Learned estimates of DFT results for possibly hypothetical materials (not first-principles results).

ML-DFT (r2SCAN) run on amorphous SiO₂/HfO₂ interface with 3.6×10¹⁴ cations per cm² (50% Pa, 50% Ta) added as an oxide layer (remark: a learned potential made the glass; this method failed a lab check; the HfO2 is largely crystalline) finished: Vth shift = -0.208 V
ML-DFT (r2SCAN) run on yttrium dicarbide contact on silicon(100), with B segregation finished: interfacial energy = 0.43 J m⁻²